Estimates, from a fitted model

For each compound: ML-estimated Debye temperature [kelvin]; ML-estimated bulk modulus B [gigapascals]; ML-estimated formation enthalpy per atom [eV/atom]; ML-estimated volume per atom [Å^3]; ML-estimated thermal conductivity k [W/m·K]
Fe$_{6}$Ge$_{6}$Pd | 390 148 -0.16 13.5 6.0
BaP | 220 37.3 -1.18 33 1.77
Cs₂KErF₆ (Fm-3m, no. 225) | 230 32.6 -3.59 21 1.15
YNi$_{3}$B$_{2}$ (P6/mmm, hexagonal) | 550 182 -0.53 11.4 35.6
AlAsBi | 180 47.5 -0.23 26 5.1
Cr$_{0.71}$Ru$_{0.29}$ | 480 223 0.03 12.6 9.5
LaCu$_{0.388}$Tl$_{0.012}$S$_{2}$ | 300 70 -1.96 22 1.23
EuS$_{2}$Si | 280 46.2 -1.52 23 2.00
Ta$_{4}$C$_{2.48}$N$_{0.2}$ | 450 306 -0.72 12.5 27.1
YCoPO | 430 125 -2.12 14.6 9.5
ZrAs$_{1.3}$Ge$_{0.1}$Se$_{0.5}$ | 340 109 -1.13 19.8 3.02
SrCd$_{5}$ | 210 43.8 -0.23 25 31.6
HoCo₄As₁₂ | 390 124 -0.38 16.9 3.70
Li4Ca3As4 | 360 47.5 -1.05 19.9 3.17
Tm$_{2}$PO$_{2}$ | 300 104 -3.11 16.4 5.7
Mn$_{2}$InYO$_{6}$ | 480 165 -2.50 11.9 3.97
Zr0.05Sc0.95 | 340 57 -0.13 25 12.3
Sr₂HoIrO₆ | 400 157 -2.65 13.6 2.57
LuAlCu$_{4}$ | 310 115 -0.33 14.6 35.5
Ta$_{0.81}$CoAs$_{0.95}$P$_{0.05}$ | 350 195 -0.49 14.1 2.72
DySiAu | 300 108 -0.84 19.8 6.9
As$_{2}$Au$_{4}$Sr | 150 72 -0.36 21 11.4
Ho$_{0.92}$Ce$_{0.08}$ | 170 40.0 -0.07 31 7.5
Sc$_{4}$Ge$_{6}$Rh$_{7}$ (Im$\bar{3}$m, cubic) | 380 164 -0.98 15.6 11.9
B3.53Na0.88Nb3O0.47 | 620 209 -0.83 11.7 28.3
CrAsCu (P$\bar{6}$2m, hexagonal) | 280 97 -0.19 14.3 3.33
iridium triselenide | 280 100 -0.40 19.7 4.75
Li$_{17}$Au$_{4}$ | 230 29.6 -0.26 16.5 56
ZnCuW2S8 | 250 48.3 -0.57 20 4.08
Sr2Mn3Sb2Se2 | 220 39.5 -1.02 27 2.07
PrSi$_{3}$Au | 360 109 -0.54 18.8 22.3
Ca$_{2}$YbGeO$_{6}$ | 500 146 -3.14 12.3 3.96